Estimated by a model fitted to DFT

Crystal  Space group  Case  Theory  Remark  Result
rutile SnO2  -  (In_Sn–Ca_Sn) defect complex  ML-predicted HSE06  -  binding energy E_b ((Ca_Sn-In_Sn) (q = 0) formed from Ca_Sn (q = 0) + In_Sn (q = 0), positive if bound) 0.95 eV
wurtzite AlN  P63mc  interstitial H next to interstitial Li  ML-predicted HSE06  -  binding energy E_b ((H_i-Li_i) (q = 0) formed from H_i (q = -1) + Li_i (q = +1), positive if bound) 0.98 eV
GaN  -  (Lu_Ga–Cd_Ga) defect complex  ML-HSE06  -  binding energy E_b ((Cd_Ga-Lu_Ga) (q = 0) formed from Cd_Ga (q = 0) + Lu_Ga (q = 0), positive if bound) 0.05 eV
β-Ga2O3  C2/m, no. 12  (V_Ga–B_Ga) defect complex  ML-HSE06  -  binding energy E_b ((B_Ga-V_Ga) (q = +1) formed from B_Ga (q = 0) + V_Ga (q = +1), positive if bound) 0.17 eV
zircon-type HfSiO4  -  (K_i–Cl_i) defect complex  surrogate HSE06  shallow levels aren't counted  charge-state transition level (0/2-) referenced to the VBM 6.34 eV
α-Al2O3  R-3c  C on Al's site next to interstitial Li  ML-HSE06  shallow levels aren't counted  charge-state transition level (2-/3-) referenced to the VBM 6.81 eV
α-quartz SiO2  P3221  C on Si's site next to interstitial C  estimated HSE06  -  binding energy E_b ((C_Si-C_i) (q = +2) formed from C_Si (q = 0) + C_i (q = +2), positive if bound) 2.91 eV
monoclinic HfO2  P2_1/c, no. 14  (W_Hf–Se_O) defect complex  surrogate HSE06  -  binding energy E_b (Fermi level at the host's own trapped hole's level, positive if bound) -2.66 eV
4H-SiC  P63mc  Se on Si's site next to interstitial H  ML-predicted HSE06  -  binding energy E_b ((Se_Si-H_i) (q = +1) formed from Se_Si (q = +2) + H_i (q = -1), positive if bound) 1.54 eV
bixbyite In2O3  -  (N_i–As_O) defect complex  ML-estimated HSE06  -  binding energy E_b (Fermi level at the host's own trapped hole's level, positive if bound) -2.21 eV
anatase TiO2  -  W_i migration, charge state +2  ML-HSE06  -  migration barrier 1.82 eV
2H-MoS2  P63/mmc  Sr on Mo's site next to a vacancy of Mo  ML-estimated HSE06  -  binding energy E_b (neutral defects, positive if bound) 2.71 eV
BN  F-43m  C on B's site next to interstitial Li  ML-predicted HSE06  -  binding energy E_b ((C_B-Li_i) (q = 0) formed from C_B (q = -1) + Li_i (q = +1), positive if bound) 2.52 eV
GaP  -  Ru_i migration, charge state +4  ML-estimated r2SCAN  -  migration barrier 1.78 eV
monoclinic ZrO2  P21/c  As on Zr's site next to In on Zr's site  surrogate HSE06  shallow levels aren't counted  charge-state transition level (+/0) under the CBM 4.69 eV
CuAu-type In0.5Ga0.5As  -  (Mo_In–C_As) defect complex, atomically ordered alloy  ML-HSE06  -  binding energy E_b ((C_As-Mo_In) (q = 0) formed from C_As (q = -1) + Mo_In (q = +1), positive if bound) 0.3 eV